Estimated by a model fitted to DFT

Formula & Symmetry & System & Method & Result \\
\hline
monoclinic HfO2 & - & empty Hf lattice site immediately neighbouring P at a site normally held by Hf & ML-HSE06 & binding energy evaluated at the conduction band's bottom -0.86 eV \\
4H-SiC & - & substitutional silicon on the carbon sublattice beside chlorine in place of one silicon atom & ML-predicted HSE06 & energy lowering upon pairing, Cl_Si(+3) + Si_C(0) → Cl_Si–Si_C(+3) 1.35 eV \\
theta-Al2O3 & C2/m & Nb-on-Al substitution next to C on the Al sublattice & ML-HSE06 & binding energy, neutral complex from neutral partners 1.48 eV \\